A fitted model's guesses for known or invented materials (not calculations).

[ML-DFT-r2SCAN] a-Si₀.₆₅Ti₀.₂₁Al₀.₁₄O₁.₆₂₈N₀.₂₀₁ (remark: a learned potential made the glass): formation energy = -2.73 eV atom⁻¹
[ML-DFT-r2SCAN] amorphous As83La17 oxide (remark: a learned potential made the glass): formation energy = -2.10 eV atom⁻¹
[ML-DFT-r2SCAN] amorphous Si44Sr32Al24 oxide (remark: a learned potential made the glass): formation energy = -3.14 eV atom⁻¹
[ML-r2SCAN+D3] a-S₃₇As₆₃ (remark: a learned potential made the glass): formation energy = 0.01 eV atom⁻¹
[ML-DFT-r2SCAN] a-Ge₀.₃₇Al₀.₂₄Ta₀.₂₃Sc₀.₁₆O₁.₂₉₉N₀.₄₁ (remark: a learned potential made the glass): formation energy = -2.32 eV atom⁻¹
[ML-DFT-r2SCAN] amorphous S93Mg4Ti3 oxide (remark: a learned potential made the glass): formation energy = -1.98 eV atom⁻¹
[ML-DFT-r2SCAN] amorphous 98.5GeO₂–1.5La₂O₃ (mol%) (remark: a learned potential made the glass): formation energy = -2.14 eV atom⁻¹
[ML-DFT-r2SCAN] amorphous 90Ga₂O₃–6Y₂O₃–4Al₂O₃ (mol%) (remark: a learned potential made the glass): formation energy = -2.36 eV atom⁻¹
[ML-DFT-r2SCAN] amorphous 39.1Al₂O₃–34.8La₂O₃–26.1SiO₂ (mol%) (remark: a learned potential made the glass): formation energy = -3.37 eV atom⁻¹
[ML-DFT-r2SCAN] amorphous Si48Al38Sc10Ti4 oxide (remark: a learned potential made the glass): formation energy = -3.06 eV atom⁻¹
[ML-DFT-r2SCAN] a-Al₀.₅₈Si₀.₄₂O₁.₅₈₅N₀.₀₈₃ (remark: a learned potential made the glass): formation energy = -2.90 eV atom⁻¹
[ML-DFT-r2SCAN] amorphous 61TeO₂–39TiO₂ (mol%) (remark: a learned potential made the glass): formation energy = -1.92 eV atom⁻¹
[ML-DFT-r2SCAN] a-Y₀.₅₂Si₀.₄₁Al₀.₀₇O₁.₃₀₄N₀.₂₆₇ (remark: a learned potential made the glass): formation energy = -3.07 eV atom⁻¹
[ML-DFT-r2SCAN] a-Si₀.₇₄Ta₀.₁₉Al₀.₀₇O₁.₃₀₁N₀.₅₀₆ (remark: a learned potential made the glass): formation energy = -2.30 eV atom⁻¹
[ML-DFT-r2SCAN] amorphous 83.7SiO₂–8.1Ta₂O₅–8.1Y₂O₃ (mol%) (remark: a learned potential made the glass): formation energy = -3.03 eV atom⁻¹
[ML-DFT-r2SCAN] a-Ta₀.₄₄Si₀.₃₉Mg₀.₁₇O₁.₀₂₅N₀.₆₈₃ (remark: a learned potential made the glass): formation energy = -2.10 eV atom⁻¹